Machine-learning estimates (not first-principles results):

CsAgSbClF6 (Cmc21) was studied in ML-DFT-r2SCAN, where its rigidity modulus equals 6.2 GPa.

orthorhombic Zn₃Ni₆GeRh₂ (No. 65) was studied in ML-DFT-r2SCAN, where its ωp equals 3.87 eV.

Within ML-DFT-r2SCAN, tetragonal ScGeAl(4 1 1) (No. 141) is found to have a work function Φ of 4.10 eV.

Within ML-r²SCAN+D3, As₁₂Ge₆₂S₂₆ glass (remark: a learned potential made the glass) is found to have an estimated Eg excluding tail states of 1.30 eV.